Predictions of a model fitted to DFT for possibly hypothetical materials

- Fm-3m K2Te(111) on P6322 CaTa4O11(11-20): ML-r2SCAN+rVV10 (remark: this method failed a lab check) ideal work of separation (W_sep) 0.82 J m⁻²
- P4/mmm TiAlN2(001) [rock salt (100)] on C2/m Sc2Si2O7(110): ML-r2SCAN+rVV10 (remark: this method failed a lab check) ideal work of separation (W_sep) 1.48 J m⁻²
- cubic Nb3Al2C(100) on a trigonal Sm2O2S(0001) substrate: ML-r2SCAN+rVV10 (remark: this method failed a lab check) ideal work of separation (W_sep) 1.84 J m⁻²
- cubic HfO2(111) on a trigonal SnSe2(0001) substrate: ML-r2SCAN+rVV10 (remark: this method failed a lab check) ideal work of separation (W_sep) 0.38 J m⁻²
- Fm-3m PbS(110) on R-3m LaCuO2(01-12): ML-r2SCAN+rVV10 (remark: this method failed a lab check) ideal work of separation (W_sep) 0.66 J m⁻²
- hexagonal CuS(0001) on a cubic Si(111) substrate, coincidence cell 2: ML-r2SCAN+rVV10 (remark: this method failed a lab check) ideal work of separation (W_sep) 2.02 J m⁻²
- rock-salt MgO(100) on a trigonal BaMg2P2(10-11) substrate, coincidence cell 3: ML-r2SCAN+rVV10 (remark: this method failed a lab check) ideal work of separation (W_sep) 0.57 J m⁻²
- rock-salt GdSb(100) on an orthorhombic CaBr2(100) substrate, coincidence cell 3: ML-r2SCAN+rVV10 (remark: this method failed a lab check) ideal work of separation (W_sep) 0.40 J m⁻²
- MoSi2-type TaNi2(112) on a hexagonal GaN(11-20) substrate: ML-r2SCAN+rVV10 (remark: this method failed a lab check) ideal work of separation (W_sep) 3.00 J m⁻²
- P-43m Cu3NbS4(110) on F-43m GaSb(100): ML-r2SCAN+rVV10 (remark: this method failed a lab check) ideal work of separation (W_sep) 0.77 J m⁻²
- cubic ZnGa2O4(100) on a cubic SrTiO3(100) substrate: ML-r2SCAN+rVV10 (remark: this method failed a lab check) ideal work of separation (W_sep) 1.97 J m⁻²
- orthorhombic Pd2B(101) on a SiC(110) [F-43m] substrate, coincidence cell 4: ML-r2SCAN+rVV10 (remark: this method failed a lab check) ideal work of separation (W_sep) 2.89 J m⁻²
- P6/mmm YSi2(10-10) on Fm-3m CaF2(110): ML-r2SCAN+rVV10 (remark: this method failed a lab check) ideal work of separation (W_sep) 0.47 J m⁻²
- β-W(110) on a 1T-PtTe2(0001) substrate: ML-r2SCAN+rVV10 (remark: this method failed a lab check) ideal work of separation (W_sep) 2.43 J m⁻²
- MAX-phase Ti2AlN(0001) on a cubic BaTe(100) substrate: ML-r2SCAN+rVV10 (remark: this method failed a lab check) ideal work of separation (W_sep) 1.41 J m⁻²
- cubic CsF(110) on a hexagonal ScAl3C3(0001) substrate: ML-r2SCAN+rVV10 (remark: this method failed a lab check) ideal work of separation (W_sep) 1.42 J m⁻²
- CsCl-type LiTl(110) on a tetragonal Sn(100) substrate, coincidence cell 3: ML-r2SCAN+rVV10 (remark: this method failed a lab check) ideal work of separation (W_sep) 1.09 J m⁻²
- zinc-blende BeTe(110) on a hexagonal MoTe2(0001) substrate, coincidence cell 2: ML-r2SCAN+rVV10 (remark: this method failed a lab check) ideal work of separation (W_sep) 0.23 J m⁻²
- orthorhombic YAlO3(100) on a cubic SiGe(110) substrate: ML-r2SCAN+rVV10 (remark: this method failed a lab check) ideal work of separation (W_sep) 1.63 J m⁻²
- P-3m1 PtSe2(0001) on Im-3m Li(100): ML-r2SCAN+rVV10 (remark: this method failed a lab check) ideal work of separation (W_sep) 1.52 J m⁻²
- Pm-3m MgAg(100) on P42/mnm ZnSb2O6(100), fit 2: ML-r2SCAN+rVV10 (remark: this method failed a lab check) ideal work of separation (W_sep) 3.28 J m⁻²
- orthorhombic ScGe2(021) on an orthorhombic KAuO2(010) substrate: ML-r2SCAN+rVV10 (remark: this method failed a lab check) ideal work of separation (W_sep) 0.29 J m⁻²
- C2/m NbSb2(001) on Im-3m W(111), fit 2: ML-r2SCAN+rVV10 (remark: this method failed a lab check) ideal work of separation (W_sep) 4.04 J m⁻²
- tetragonal CaO2(001) on a brownmillerite Ba2In2O5(100) substrate: ML-r2SCAN+rVV10 (remark: this method failed a lab check) ideal work of separation (W_sep) 1.07 J m⁻²
- rock-salt KF(100) on a cubic Si(110) substrate, coincidence cell 3: ML-r2SCAN+rVV10 (remark: this method failed a lab check) ideal work of separation (W_sep) 0.34 J m⁻²
- cubic C(110) on a hexagonal TaB2(10-11) substrate: ML-r2SCAN+rVV10 (remark: this method failed a lab check) ideal work of separation (W_sep) 3.92 J m⁻²
- Pnnm PtGe2(010) on Pnma PtSi(101): ML-r2SCAN+rVV10 (remark: this method failed a lab check) ideal work of separation (W_sep) 2.33 J m⁻²
- cubic Rb2TeCl6(111) on a trigonal AgScSe2(10-10) substrate, coincidence cell 2: ML-r2SCAN+rVV10 (remark: this method failed a lab check) ideal work of separation (W_sep) 0.30 J m⁻²
- cubic AlP(110) on a trigonal CaMg2N2(0001) substrate: ML-r2SCAN+rVV10 (remark: this method failed a lab check) ideal work of separation (W_sep) 0.99 J m⁻²
- cubic TaC(100) on a tetragonal LuVO4(100) substrate: ML-r2SCAN+rVV10 (remark: this method failed a lab check) ideal work of separation (W_sep) 1.12 J m⁻²
- tetragonal Zr3GeO8(001) on a tetragonal SnO2(110) substrate, coincidence cell 2: ML-r2SCAN+rVV10 (remark: this method failed a lab check) ideal work of separation (W_sep) 1.46 J m⁻²
- cubic Si(100) on a delafossite CuCrO2(1-102) substrate: ML-r2SCAN+rVV10 (remark: this method failed a lab check) ideal work of separation (W_sep) 1.65 J m⁻²